film of Ni<sub>2</sub>P on Si(001), with Er segregation | ML-r²SCAN with HSE06 band edges (remark: this method failed a lab check; 4f levels left out) | Schottky barrier Φ<sub>n</sub>: 0.33 eV
monoclinic Ti<sub>6</sub>Pd<sub>5</sub>Pt (C2/m, monoclinic) | ML-r²SCAN | heat of formation: -0.62 eV per atom
HfSiS(001) (P4/nmm) on top of MgAl<sub>2</sub>O<sub>4</sub>(110) (Fd-3m) | ML-r²SCAN+rVV10 with HSE06 band edges (remark: this method failed a lab check) | Schottky barrier Φ<sub>n</sub>: 3.50 eV
a-Al<sub>2</sub>O<sub>3</sub>/Ni<sub>3</sub>Hf interface | ML-r²SCAN (remark: a learned potential made the glass; this method failed a lab check) | gate electrode EWF: 4.10 eV
monoclinic LaMn<sub>9</sub>Cr<sub>3</sub> (C2/m, monoclinic) | ML-r²SCAN | heat of formation: 0.08 eV per atom
rhombohedral Pd<sub>3</sub>GeO<sub>8</sub> (R-3m, rhombohedral), temperature: 300 | ML-r²SCAN | isotope-pure κ<sub>ph</sub> at T = 300 K, averaged over directions (BTE, r2SCAN): 62 W m-1 K-1
BeAu on AlN(000-1) | ML-r²SCAN | interfacial energy: 1.12 J m-2
film of In<sub>2</sub>O<sub>3</sub>(110) (Ia-3) on GeTe(11-20) (R3m) | ML-r²SCAN+rVV10 with HSE06 band edges | VBO (film relative to the substrate): -3.08 eV